Estimates, from a fitted model

Keep in mind that the ML-estimated shear modulus of La2C2.3568N0.5892 is 49 GPa.